Surrogate-model predictions

{"formula": "Fm-3m CdO(100) on P2/c MgWO4(010)", "xc": "surrogate r²SCAN+rVV10", "work of separation [J m-2]": 1.03}
{"formula": "cubic RbCl(110) on top of half-Heusler VFeSb(110)", "xc": "surrogate r²SCAN+rVV10", "work of separation [J m-2]": 0.51}
{"formula": "tetragonal PdHg(110) on top of tetragonal Ti5Se4(110)", "xc": "surrogate r²SCAN+rVV10", "work of separation [J m-2]": 1.14}
{"formula": "cubic TiRu(111) on top of tetragonal CuAl2(101)", "xc": "surrogate r²SCAN+rVV10", "work of separation [J m-2]": 4.54}
{"formula": "bcc Na(110) on top of orthorhombic IrGe(001)", "xc": "surrogate r²SCAN+rVV10", "work of separation [J m-2]": 1.69}
{"formula": "Fm-3m NbN(100) on R-3m GeSb2Te4(0001)", "xc": "surrogate r²SCAN+rVV10", "remark": "this method failed a lab check: work of separation", "work of separation [J m-2]": 0.8}
{"formula": "tetragonal Sr2Nb5O9(001) on top of hexagonal KSnAs(10-10)", "xc": "surrogate r²SCAN+rVV10", "remark": "this method failed a lab check: work of separation", "work of separation [J m-2]": 0.75}
{"formula": "Ti(0001) deposited on matlockite-structured BiOCl(001)", "xc": "surrogate r²SCAN+rVV10", "remark": "this method failed a lab check: a work of adhesion's change between two substrates", "work of separation [J m-2]": 2.15}
{"formula": "P63/mmc Mg(0001) on Pm-3m TiRe(110)", "xc": "surrogate r²SCAN+rVV10", "work of separation [J m-2]": 2.88}
{"formula": "Mg(0001) deposited on C40-structured TaSi2(10−11)", "xc": "surrogate r²SCAN+rVV10", "remark": "this method has passed no lab check, and failed one on pairs that react", "work of separation [J m-2]": 1.91}
{"formula": "cubic YZn(110) on top of tetragonal Zr3Te(110)", "xc": "surrogate r²SCAN+rVV10", "work of separation [J m-2]": 2.77}
{"formula": "cubic Ge(110) on top of tetragonal BaMoO4(001)", "xc": "surrogate r²SCAN+rVV10", "work of separation [J m-2]": 0.5}
{"formula": "Sc(0001) on V-ended SrVO3(001) (cubic perovskite structure)", "xc": "surrogate r²SCAN+rVV10", "remark": "this method has passed no lab check, and failed one on pairs that react", "work of separation [J m-2]": 3.62}
{"formula": "Fd-3m LaRu2(111) on Cmce KO(111)", "xc": "surrogate r²SCAN+rVV10", "remark": "this method failed a lab check: work of separation", "work of separation [J m-2]": 1.48}
{"formula": "Pm-3m TbZn(100) on Pm-3m Ti3AlC(111)", "xc": "surrogate r²SCAN+rVV10", "work of separation [J m-2]": 3.32}
{"formula": "cubic HoTl(110) on top of cubic CdTe(110)", "xc": "surrogate r²SCAN+rVV10", "remark": "this method failed a lab check: work of separation", "work of separation [J m-2]": 1.16}